Estimates for ideal, clean interfaces

Within ML-r2SCAN+rVV10, face-centered cubic Rh (110) on top of rhombohedral RbDyO2 (10-14) (remark: this method failed a lab check: work of separation) is found to have an interface separation energy of 1.6 J m-2. Within ML-r2SCAN+rVV10, trigonal HfSe2 (0001) on top of monoclinic Y2Si2O7 (110) is found to have an interface separation energy of 0.4 J m-2. cubic Ir3Ge7 (100) on top of tetragonal Ni3P (100) was studied in ML-r2SCAN+rVV10, where its interface separation energy equals 2.8 J m-2. orthorhombic FeB (001) on top of monoclinic TaAs2 (20-1) was studied in ML-r2SCAN+rVV10, where its interface separation energy equals 2.6 J m-2. P6/mmm MgB2(10-10) on P63/mmc VP(10-10) was studied in ML-r2SCAN+rVV10, where its interface separation energy equals 2.9 J m-2. Within ML-r2SCAN+rVV10, the monazite-type LaPO4 (010)–Re (0001) interface (remark: this method failed a lab check: a work of adhesion's change between two substrates) is found to have a work of interfacial separation per unit area of 0.6 J m-2. Within ML-r2SCAN+rVV10, cubic Nb3Sn (110) on top of cubic LaPt2 (110) is found to have an interface separation energy of 4.6 J m-2. Within ML-r2SCAN+rVV10, I4/m Ta4N5(001) on P63/mmc Co(10-10) is found to have an interface separation energy of 2.8 J m-2. Pm-3m BaMoO3(110) on Pm-3m AuZn(111) was studied in ML-r2SCAN+rVV10, where its interface separation energy equals 1.2 J m-2. Within ML-r2SCAN+rVV10, orthorhombic Ir2Si (001) on top of triclinic HfZrO4 (001) [baddeleyite (001)] (remark: this method failed a lab check: work of separation) is found to have an interface separation energy of 1.6 J m-2. Cmcm YGe3(010) on P4/mbm Nb3B2(100) was studied in ML-r2SCAN+rVV10, where its interface separation energy equals 3.7 J m-2. Within ML-r2SCAN+rVV10, monoclinic YTaO4 (010) on top of rhombohedral Sr2NI (0001) is found to have an interface separation energy of 0.3 J m-2. Within ML-r2SCAN+rVV10, the X2 oxyorthosilicate-type Y2SiO5 (001)–AgMg (110) interface (remark: this method failed a lab check: a work of adhesion's change between two substrates) is found to have a work of interfacial separation per unit area of 0.9 J m-2. Within ML-r2SCAN+rVV10, cubic SrHg (100) on top of cubic TiN (100) is found to have an interface separation energy of 1 J m-2. P63/mcm Ti5Si3(10-10) on Pnnm CaCl2(010) was studied in ML-r2SCAN+rVV10 (remark: this method failed a lab check: work of separation), where its interface separation energy equals 1.1 J m-2. the Y-terminated aluminium diboride-type YB2 (0001)–Rh (111) interface was studied in ML-r2SCAN+rVV10 (remark: this method has passed no lab check, and failed one on pairs that react), where its work of interfacial separation per unit area equals 4.3 J m-2. Within ML-r2SCAN+rVV10, α-Co2Si (001) on top of tetragonal MoO2 (001) is found to have an interface separation energy of 2.4 J m-2. Within ML-r2SCAN+rVV10, MgCu2-type ScNi2 (111) on top of rhombohedral Ge4As2Te7 (0001) (remark: this method failed a lab check: work of separation) is found to have an interface separation energy of 2.4 J m-2. Within ML-r2SCAN+rVV10, cubic CoSi (111) on top of hexagonal Ta2GaC (0001) is found to have an interface separation energy of 5.3 J m-2. Within ML-r2SCAN+rVV10, P6/mmm NbAu2(11-20) on Fm-3m KI(110) (remark: this method failed a lab check: work of separation) is found to have an interface separation energy of 0.7 J m-2. pyrite-type PdAs2 (110) on top of pyrite-type PtAs2 (110) was studied in ML-r2SCAN+rVV10 (remark: this method failed a lab check: work of separation), where its interface separation energy equals 3.1 J m-2. Within ML-r2SCAN+rVV10, cubic C (100) on top of HfO2 (010) [Pbca] is found to have an interface separation energy of 3.3 J m-2. tetragonal Hf5Te4 (100) on top of 3C-Ag (111) was studied in ML-r2SCAN+rVV10, where its interface separation energy equals 0.9 J m-2. hexagonal Tm (10-10) on top of tetragonal ZrS (001) was studied in ML-r2SCAN+rVV10, where its interface separation energy equals 1.9 J m-2.